Estimates, from a fitted model

# ML-estimated forbidden gap [eV]; ML-estimated total thermal conductivity [W m⁻¹ K⁻¹]; ML-estimated modulus of compression [GPa]
CsAlS3: 3.17, 0.86, 16.0
Ba3TiO4: 1.84, 1.30, 73
Si6.51Ge0.49H2Ag2O6: 2.59, 2.22, 41.3
La3Y3NiS10: 1.50, 0.98, 72
triclinic MgK4O4 (P-1, triclinic): 3.04, 1.72, 42.9
Cs2AgBi0.22Sb0.78Br6: 2.14, 0.355, 22.8
Na2PrSn2AsP2: 0.73, 1.45, 41.5
Eu0.03Sr0.97Se: 3.56, 4.98, 47.7
cubic Zn0.31Cd0.69Te (F-43m, cubic): 1.71, 2.82, 43.7
SrV2Bi1.9B0.1O9: 2.64, 1.31, 62
Eu0.9Ge0.1S: 1.57, 1.80, 56
Li2Al2GeS6: 3.83, 2.73, 33.9
SH3OF3: 6.83, 1.15, 13.3
KHo3Ga2S8: 2.76, 1.50, 51
orthorhombic LaSi3As5 (P212121, orthorhombic): 0.97, 2.46, 56
TaAg(PSe3)2: 1.23, 1.63, 28.9
Ba2SbS2Br3: 2.60, 0.66, 23.6
SiAgAuI8: 1.65, 0.344, 12.2
TiAs2S6: 1.41, 1.79, 19.1
Mn3Cr1.9Co0.1Ge3O12: 2.87, 4.01, 172
Ba3Er2Ga3Sn3H9: 0.88, 2.86, 41.9
I2Pb2S: 1.81, 0.419, 22.7
CaIrBrO2: 1.75, 3.36, 63
ClILa2O2: 5.10, 2.72, 40.9